ML estimates for possibly hypothetical materials

| Formula | Symmetry | Case | Functional | Remark | Result |
|---|---|---|---|---|---|
| magnesium tellurite (MgTeO₃) | Pbca | (001) surface plane | ML-r2SCAN+rVV10 | - | E_surf 0.43 J/m² |
| HfPt₂ | Fd3̄m | (111) surface plane | ML-r2SCAN | - | work function Φ 4.58 eV |
| Y₂HfCo₂ | Immm | - | ML-r2SCAN | - | compression modulus 84 GPa |
| Mn₃Cu₃Ni₂Ag₂Au₁₀ | P1 | - | ML-r2SCAN | - | ρ(300 K) 10.9 μΩ cm |
| Ag₃Co₉O₁₆ | F4̄3m | - | ML-r2SCAN+U | - | shear modulus 56 GPa |
| C₁₄H₁₀Fe₄Te₆Zn | P1̄ | - | ML-r2SCAN+rVV10 | - | shear modulus 11.6 GPa |
| Na2Li4SbH | I41/amd | - | ML-HSE06 | - | heat of formation -0.38 eV atom⁻¹ |
| lutetium arsenate (LuAsO₄) | P4₂/mmc | (203) surface plane | ML-r2SCAN | - | ionization potential (IP) 7.52 eV |
| SrPaTl₂C₂Cl₁₄ | P3m1 | - | ML-r2SCAN+rVV10 | - | effective mass of a hole (m*h) 42 m_0 |
| Cd₄ZnTe₅ | R3m | point defect Fe_Zn, under the most favorable growth conditions for the defect | ML-r2SCAN+rVV10 with HSE06 band edges | further charges may be stable | E_form (EF at midgap) 0.34 eV |
| In₁₆BSb₁₅ | I4̄3m | - | ML-r2SCAN+rVV10 | - | predicted band gap 0.00 eV |
| Sr₃Zn₂Ga₃ | Cmcm | - | ML-r2SCAN | - | predicted band gap 0.00 eV |
| MnSe₂ in bilayer form | - | - | ML-r2SCAN+rVV10 | this method failed a lab check | ideal work of separation 0.316 J/m² |
| YFeRh3B | P6/mmm | - | ML-PBEsol | - | ρ(300 K) 50 μΩ cm |
| Mg4In5Sn2 | P2/m | - | ML-r2SCAN | - | plasma energy ħω_p 6.65 eV |
| 1L PtS₂/TiC(100) interface | - | - | ML-r2SCAN+rVV10 with HSE06 band edges | this method failed a lab check | Schottky barrier Φn 0.72 eV |
| Na₂LiAlAs₂ | Cmce | (131) surface plane | an ML model of the study of adsorption in HSE06 (starting from r2SCAN's structures) | - | ΔE_O* (HSE06) 0.02 eV |
| ThZr₅C₄N₂ | R3̄ | - | ML-PBEsol | - | predicted band gap 0.00 eV |
| IrPt₂Zn₈ | Immm | - | ML-r2SCAN | - | compression modulus 142 GPa |
| trigonal lithium potassium sulfate | - | - | ML-r2SCAN+U | - | compression modulus 36.7 GPa |
| melt-quenched amorphous W–La–B–O–N (19.1 at.% W, 10.4 at.% La, 5.2 at.% B, 33.9 at.% O and 31.3 at.% N) | - | - | ML-r2SCAN+rVV10 | a learned potential made the glass | tensile modulus 85 GPa |
| melt-quenched amorphous Si–B–Al–Ti–O (15.8 at.% Si, 8.3 at.% B, 7.2 at.% Al, 4.7 at.% Ti and 64.1 at.% O) | - | - | ML-r2SCAN | a learned potential made the glass | static k value 5.24 |
| Zr₄₁Si₂₃ | P422 | point defect V_Zr⁰, Zr-rich limit | ML-r2SCAN | - | defect formation enthalpy ΔHf 0.80 eV |
| melt-quenched amorphous Ti–Si–Al–Sr–O (21.9 at.% Ti, 6.3 at.% Si, 4.5 at.% Al, 2.1 at.% Sr and 65.2 at.% O) | - | - | ML-r2SCAN | a learned potential made the glass | static k value 17.1 |